Estimates from a network trained on simulations for real and hypothetical materials (not first-principles results).

Task: estimate the ML-r2SCAN result for Sc2HfTaRu4 (space group R-3m).
Answer: Drude plasma frequency 4.91 eV

Task: estimate the ML-r²SCAN with HSE06 band edges result for the BePd/N-terminated diamond(111) contact (remark: this method failed a lab check).
Answer: Schottky barrier to the conduction band 0.70 eV

Task: estimate the ML-r²SCAN+rVV10 result for a hexagonal Ti<sub>3</sub>SiC<sub>2</sub>(0001)/hexagonal Ru(10-10) junction (remark: this method failed a lab check).
Answer: work of separation W<sub>sep</sub> 5.68 J m⁻²

Q: What does ML-r2SCAN give for KRb7SmCuSb4 (space group P-1)?
A: The directionally averaged lattice thermal conductivity κ<sub>l</sub> at room temperature for a monoisotopic composition (Peierls–Boltzmann equation, r2SCAN) is 0.36 W/mK.

Task: estimate the ML-r2SCAN result for the a-SiO<sub>2</sub>/a-HfO<sub>2</sub> heterostructure with a ternary oxide interlayer of 75 cation% Mo and 25 cation% Tl (remark: a learned potential made the glass; this method failed a lab check; the HfO2 is largely crystalline).
Answer: change in threshold voltage -0.574 V

Task: estimate the ML-r²SCAN+rVV10 result for a hexagonal NbAu<sub>2</sub>(11-20)/hexagonal CdS(10-10) junction (remark: this method failed a lab check).
Answer: work of separation W<sub>sep</sub> 1.54 J m⁻²

Q: What does ML-r2SCAN give for MgRh on amorphous Al2O3 (remark: a learned potential made the glass; this method failed a lab check)?
A: The Φ<sub>m</sub>,eff is 3.60 eV.

Q: What does ML-r²SCAN+rVV10 give for a cubic YMg(110)/cubic Gd<sub>2</sub>O<sub>3</sub>(110) junction (remark: this method failed a lab check)?
A: The work of separation W<sub>sep</sub> is 1.72 J m⁻².

Q: What does ML-PBEsol+SOC give for Mg<sub>7</sub>SnIr<sub>3</sub>Pt<sub>21</sub> (space group P2<sub>1</sub>)?
A: The room-temperature resistivity is 53 micro-ohm cm.

Task: estimate the ML-r²SCAN+rVV10 result for Au(001) on SrO(110) (rock salt structure) (remark: this method failed a lab check).
Answer: work of separation W<sub>sep</sub> 1.29 J m⁻²

Q: What does ML-r2SCAN give for the (10-12) face of V<sub>2</sub>AlN (space group P6<sub>3</sub>/mmc)?
A: The work function φ is 3.82 eV.

Q: What does ML-r²SCAN+rVV10 give for Fm-3m KCl(100) on Pm-3n Nb3Au(110) (remark: this method failed a lab check)?
A: The work of separation W<sub>sep</sub> is 0.80 J m⁻².

Q: What does ML-r²SCAN with HSE06 band edges give for the Cr<sub>3</sub>Ga/InGaAs<sub>2</sub>(001) contact (remark: this method failed a lab check)?
A: The Schottky barrier to the conduction band is -0.04 eV.

Q: What does ML-r²SCAN with hybrid band edges give for the Si<sub>0.9</sub>Ga<sub>0.1</sub>O<sub>1.42</sub>N<sub>0.35</sub>/4H-SiC insulator-semiconductor interface (remark: a learned potential made the glass; this method failed a lab check)?
A: The conduction band lineup (Si<sub>0.9</sub>Ga<sub>0.1</sub>O<sub>1.42</sub>N<sub>0.35</sub> measured from 4H-SiC) is 2.21 eV.

Q: What does ML-r²SCAN with HSE06's shift give for amorphous GeSeS (atomic ratio Ge:Se:S = 23:51:26) (remark: a learned potential made the glass; this method failed a lab check)?
A: The predicted optical band gap (Tauc) is 1.94 eV.

Q: What does ML-HSE06+SOC give for the AlAs<sub>1−x</sub>P<sub>x</sub> (x = 0.6875)/In<sub>x</sub>Al<sub>1−x</sub>As (x = 0.5625) heterojunction on GaAs(001) (remark: this method failed a lab check)?
A: The valence band lineup (AlAs<sub>0.3125</sub>P<sub>0.6875</sub> measured from In<sub>0.5625</sub>Al<sub>0.4375</sub>As) is -0.72 eV.